Task: estimate the ML-r2SCAN+rVV10 shifted to the HSE06 gap result for rhombohedral SnMgAsAt (R$\bar{3}$m, no. 166).
Answer: refractive index for 589 nm light polarised normal to the c axis 4.01